| compound | symmetry | functional | bulk modulus K [GPa] |
|---|---|---|---|
| Sc3NiAl3Co2 | P-62m | ML-r²SCAN | 111 |
| ZnVP₂O₇ | P3̄m1 | ML-r2SCAN+U | 128 |
| vanadium pentoxide | P4₁2₁2 | ML-r²SCAN | 33.0 |
| Mg-Pd compound Mg₃Pd | R3̄m | ML-r²SCAN | 61 |
| KYSn4Se10 | C2/m | ML-r2SCAN+rVV10 | 26.3 |
| wolframite-type gallium niobate | - | ML-r²SCAN | 209 |
| Ra₃SrSc₄Te₄Se₆ | P312 | ML-r2SCAN+rVV10 | 46.8 |
| Mg₄Zn₂Bi₈RuRh₃ | I4/mmm | ML-r2SCAN+rVV10 | 73 |
| rhodium cobalt silicide (RhCoSi₂) | P2₁ | ML-GGA-PBEsol | 225 |
| Cs₃SbSe₄ | I4̄3m | ML-r²SCAN | 13.0 |
| Y-Zn-Al compound YZn₃Al₂ | P6/mmm | ML-r²SCAN | 88 |
| Ni₃GeB | Im3̄ | ML-r²SCAN | 202 |
| NbAl | Pmmn | ML-r²SCAN | 149 |
| barium magnesium hydride (BaMg₂H₆) | P4/mmm | ML-r²SCAN | 39.6 |
| gadolinium nickel boride (Gd₃Ni₁₃B₂) | P6/mmm | ML-r²SCAN | 166 |
| Bi4Nb10WUO36 | P-1 | ML-r²SCAN | 101 |
| Li-Ca-Cu compound LiCa₆Cu₂₂ | Fm3̄m | ML-r²SCAN | 82 |
| barium scandium molybdenum nitride (Ba₉Sc₂Mo₄N₁₆) | P2 | ML-r²SCAN | 73 |
| Hf3Co2Ir | Cmmm | ML-r²SCAN | 175 |
| potassium sodium indium chloride (K₂NaInCl₆) | Fm3̄m | ML-r2SCAN+rVV10 | 26.3 |
| SrNb8AlSn2Mo | Cmmm | ML-r²SCAN | 114 |
| La₄Mg₂As₃P₃Ir₈ | Amm2 | ML-r²SCAN | 152 |
| copper gallium sulfide (CuGa₅S₈) | C2 | ML-r2SCAN+rVV10 | 56 |
| lithium tin vanadium oxide (Li₂SnV₃O₈) | Cc | ML-r2SCAN+U+rVV10 | 142 |